Surrogate-model predictions for real and hypothetical materials (not first-principles results):

crystal, symmetry, functional, ħω_p [eV]
Sc3WGaV2Ge2, Amm2, ML-r²SCAN, 1.72